Estimated by a model fitted to DFT

Calculations on hexagonal BeO (11-20) with a cubic MgSe2 (100) overlayer with estimated r2SCAN+rVV10 yield a work of separation of 0.43 J/m². With estimated r2SCAN+rVV10, we obtain for Pm-3n Nb3Ge(110) on P63/mmc V2AlC(0001) a work of separation of 4.44 J/m². Calculations on 3C-Ag (111) with a cubic LaCd (110) overlayer with estimated r2SCAN+rVV10 yield a work of separation of 1.96 J/m². With estimated r2SCAN+rVV10, we obtain for orthorhombic Si2N2O (100) with a tetragonal TiAl (001) overlayer (remark: this method failed a lab check: work of separation) a work of separation of 3.84 J/m². With estimated r2SCAN+rVV10, we obtain for Pnma NiGe(101) on Cmcm ScGe(111) a work of separation of 2.57 J/m². With estimated r2SCAN+rVV10, we obtain for cubic SrTl (100) with a CsCl-type VTc (100) overlayer a work of separation of 2.56 J/m². Calculations on high-temperature BaSiO3 (001) with a cubic Ir (111) overlayer with estimated r2SCAN+rVV10 (remark: this method failed a lab check: work of separation) yield a work of separation of 1.09 J/m². Calculations on face-centered cubic Au (100) with a tetragonal V3B2 (100) overlayer with estimated r2SCAN+rVV10 yield a work of separation of 4.04 J/m². With estimated r2SCAN+rVV10, we obtain for rhombohedral InF3 (01-12) with a trigonal Sm2O2S (01-11) overlayer a work of separation of 1.37 J/m². With estimated r2SCAN+rVV10, we obtain for tetragonal BaTe3 (001) with a cubic RuS2 (100) overlayer a work of separation of 1 J/m². With estimated r2SCAN+rVV10, we obtain for V-terminated aluminium diboride-type VB2 (0001) covered by Cu3Au (111) (remark: this method has passed no lab check, and failed one on pairs that react) a work of separation of 4.08 J/m². Calculations on I41md NbP(001) on Fm-3m NiO(100) with estimated r2SCAN+rVV10 (remark: this method failed a lab check: work of separation) yield a work of separation of 1.6 J/m². With estimated r2SCAN+rVV10, we obtain for rhombohedral NaInS2 (10-14) with a CsCl-type TbMg (110) overlayer (remark: this method failed a lab check: work of separation) a work of separation of 1.63 J/m². With estimated r2SCAN+rVV10, we obtain for Pnma LaBO3(100) on Cmcm Ca3VN3(001) a work of separation of 1.25 J/m². With estimated r2SCAN+rVV10, we obtain for trirutile ZnSb2O6 (101) with a CsCl-type HoRh (110) overlayer (remark: this method failed a lab check: work of separation) a work of separation of 3.71 J/m². Calculations on P63/mmc Tc(10-11) on Cmc21 K2Se3(110) with estimated r2SCAN+rVV10 (remark: this method failed a lab check: work of separation) yield a work of separation of 2.66 J/m². Calculations on cubic Ar (100) with a L12 NbRh3 (100) overlayer with estimated r2SCAN+rVV10 (remark: this method failed a lab check: work of separation) yield a work of separation of 0.21 J/m². With estimated r2SCAN+rVV10, we obtain for orthorhombic BaI2 (001) with a fcc Cu (100) overlayer (remark: this method failed a lab check: work of separation) a work of separation of 0.65 J/m². With estimated r2SCAN+rVV10, we obtain for cubic Mo3Ge (100) with a hexagonal NbAu2 (11-20) overlayer a work of separation of 3.81 J/m². Calculations on SiO2 (001) (P41212) with a cubic AlAs (100) overlayer with estimated r2SCAN+rVV10 yield a work of separation of 1.89 J/m². Calculations on trigonal Ag2F (10-10) with a tetragonal HfH2 (101) overlayer with estimated r2SCAN+rVV10 yield a work of separation of 2.5 J/m². With estimated r2SCAN+rVV10, we obtain for cubic Ca (100) with an orthorhombic Y3Ge5 (001) overlayer a work of separation of 1.92 J/m². With estimated r2SCAN+rVV10, we obtain for rhombohedral ZnSnF6 (01-12) with a tetragonal CuGaSe2 (103) overlayer a work of separation of 0.42 J/m². Calculations on L12 VRh3 (111) with a monoclinic TaTe2 (20-1) overlayer with estimated r2SCAN+rVV10 yield a work of separation of 1.73 J/m². With estimated r2SCAN+rVV10, we obtain for rhombohedral BaTiF6 (10-10) with a cubic MgTe2 (100) overlayer a work of separation of 0.43 J/m². Calculations on cubic MnS (100) with a HfO2 (010) (Pbca) overlayer with estimated r2SCAN+rVV10 yield a work of separation of 1.81 J/m².